Estimated by a model fitted to DFT

We ran estimated r2SCAN+rVV10 on R-3m Ba2NF(10-14) on P4/nmm SrHCl(001) and found that its interfacial work of separation is 0.39 J/m^2. We ran estimated r2SCAN+rVV10 on Im-3m Fe(110) on Fm-3m LiH(100) (remark: this method failed a lab check: work of separation) and found that its interfacial work of separation is 1.34 J/m^2.